Surrogate-model predictions

According to surrogate hybrid DFT (HSE06), Ga_{i}-Se_{N} in GaN has a binding energy (positive if they attract) (Se_N(+1) + Ga_i(+1) + e⁻ → Se_N–Ga_i(+1)) of -0.18 eV. According to ML-predicted hybrid DFT (HSE06), interstitial vanadium complexed with interstitial Li in 4H-SiC has a binding energy (positive if they attract) (Li_i(+1) + vanadium_i(+3) → Li_i–vanadium_i(+4)) of -0.92 eV. At the ML-predicted hybrid DFT (HSE06) level, Ga_{i}-La_{Ga} in GaP shows a binding energy (positive if they attract) (La_Ga(0) + Ga_i(-1) → La_Ga–Ga_i(-1)) of 0.31 eV. According to estimated hybrid DFT (HSE06), Fe_{i}-Cu_{Ga} in β-Ga2O3 has a binding energy (positive if they attract) (Cu_Ga(0) + Fe_i(+2) → Cu_Ga–Fe_i(+2)) of 0.7 eV. According to ML-estimated hybrid DFT (HSE06), Nb_{W}-Nb_{W} in 2H-WS2 [P63/mmc, #194] has a binding energy (positive if they attract) (Nb_W(-1) + Nb_W(-1) → Nb_W–Nb_W(-2)) of -0.63 eV. According to surrogate hybrid DFT (HSE06), Ni_{i}-Ti_{Mg} in MgO has a binding energy (positive if they attract) (Ti_Mg(+1) + Ni_i(0) → Ti_Mg–Ni_i(+1)) of 0.47 eV. At the surrogate hybrid DFT (HSE06) level, Sc on Si's site next to interstitial Li in α-quartz SiO2 [P3221] shows a binding energy (positive if they attract) (Fermi level at the valence band's top) of 0.27 eV. At the surrogate hybrid DFT (HSE06) level, Te_{O}-Na_{In} in InGaZnO4 [P2/m, #10] (ordered arrangement of the alloy atoms) shows a binding energy (positive if they attract) (Na_In(0) + Te_O(+4) → Na_In–Te_O(+4)) of 4.16 eV. According to surrogate hybrid DFT (HSE06), K on Hf's site next to interstitial K in HfZrO4 [Pc] (an ordered alloy) has a binding energy (positive if they attract) (Fermi level at the host's own trapped hole's level) of 0.1 eV. At the ML-hybrid DFT (HSE06) level, V_{O}-N_{O} in tetragonal SrTiO3 shows a binding energy (positive if they attract) (Fermi level at the host's own trapped hole's level) of -0.35 eV. According to surrogate hybrid DFT (HSE06), Ni_{i}-C_{O} in sinoite (Si2N2O) has a binding energy (positive if they attract) (Fermi level at the valence band's top) of 0.34 eV. At the ML-hybrid DFT (HSE06) level, Sr on In's site next to Zn on In's site in zinc-blende InP [F-43m] shows a binding energy (positive if they attract) (Sr_In(-1) + Zn_In(-1) → Sr_In–Zn_In(-2)) of -0.19 eV. At the ML-estimated hybrid DFT (HSE06) level, Se_{O}-B_{Ge} in α-quartz GeO2 shows a binding energy (positive if they attract) (B_Ge(+1) + Se_O(+2) → B_Ge–Se_O(+3)) of 3.02 eV. According to surrogate hybrid DFT (HSE06), O_{i}-F_{i} in hexagonal BN has a binding energy (positive if they attract) (F_i(-1) + O_i(0) → F_i–O_i(-1)) of 1.46 eV. According to ML-hybrid DFT (HSE06), P_{O}-Ga_{Al} in theta-Al2O3 has a binding energy (positive if they attract) (Ga_Al(0) + P_O(0) → Ga_Al–P_O(0)) of 0.25 eV. According to ML-estimated hybrid DFT (HSE06), Zr_{Ca}-As_{F} in CaF2 [Fm-3m, #225] has a binding energy (positive if they attract) (As_F(+4) + Zr_Ca(+2) → As_F–Zr_Ca(+6)) of -1.52 eV. At the ML-predicted hybrid DFT (HSE06) level, Cu_{i}-Al_{Hf} in polar orthorhombic HfO2 [Pca21, #29] shows a binding energy (positive if they attract) (Al_Hf(-1) + Cu_i(+1) → Al_Hf–Cu_i(0)) of 0.96 eV. At the ML-hybrid DFT (HSE06) level, B on Cd's site next to K on Cd's site in zinc-blende CdTe [F-43m] shows a binding energy (positive if they attract) (between neutral defects) of 2.09 eV. At the ML-estimated hybrid DFT (HSE06) level, Ni_{i}-C_{i} in cubic In2O3 shows a binding energy (positive if they attract) (C_i(0) + Ni_i(0) → C_i–Ni_i(0)) of 0.93 eV. At the ML-estimated hybrid DFT (HSE06) level, Mo on Al's site next to Sn on Al's site in wurtzite AlN [P63mc] shows a binding energy (positive if they attract) (Mo_Al(+1) + Sn_Al(+1) → Mo_Al–Sn_Al(+2)) of -0.43 eV. According to ML-estimated hybrid DFT (HSE06), Zn_{Ga}-C_{Ga} in GaAs has a binding energy (positive if they attract) (Fermi level at mid-gap) of 0.41 eV. At the ML-predicted hybrid DFT (HSE06) level, a vacancy of Sn next to interstitial Cu in alpha-SnO [P4/nmm] shows a binding energy (positive if they attract) (Fermi level at mid-gap) of 1.61 eV. At the ML-estimated hybrid DFT (HSE06) level, interstitial vanadium complexed with the La vacancy in A-La2O3 shows a binding energy (positive if they attract) (v_La(-3) + vanadium_i(-1) → v_La–vanadium_i(-4)) of 0.39 eV. At the ML-hybrid DFT (HSE06) level, Ga_{Ti}-As_{O} in anatase TiO2 shows a binding energy (positive if they attract) (As_O(+7) + Ga_Ti(-1) → As_O–Ga_Ti(+6)) of 1.52 eV. According to surrogate hybrid DFT (HSE06), Li_{i}-As_{O} in ZnO has a binding energy (positive if they attract) (between neutral defects) of 1.79 eV. According to estimated hybrid DFT (HSE06), V_{Zn}-V_{Te} in ZnTe has a binding energy (positive if they attract) (between neutral defects) of 3.09 eV. According to estimated hybrid DFT (HSE06), Ni_{i}-Be_{i} in Si has a binding energy (positive if they attract) (Fermi level at mid-gap) of 0.41 eV.